Learned estimates of DFT results for real and hypothetical materials

crystal; space group; theory; cohesive energy [eV/atom]
Mn2Ni8Ga3Al2Ge; No. 160; ML-r²SCAN; 4.36
Cd3Be2Te5; No. 69; ML-r²SCAN; 2.65
sodium stannite; No. 2; ML-r²SCAN; 3.76
KCaRu4P4; P4/mmm; ML-r²SCAN; 5.07
Li5IrO6; No. 166; ML-r²SCAN; 4.31
La6Tl3As7S2; P4/mbm; ML-r²SCAN; 4.52
LiTaWN4; No. 2; ML-r²SCAN; 6.10
TaFe4B2; No. 65; ML-r²SCAN; 5.80
Er6Os6Ga16P; No. 38; ML-r²SCAN; 4.85
Y3Mg2Sc2Pt4; P63mc; ML-r²SCAN; 5.29
HfSiMoW; No. 35; ML-r²SCAN; 6.61
Na6SbN; No. 187; ML-r²SCAN+rVV10; 2.05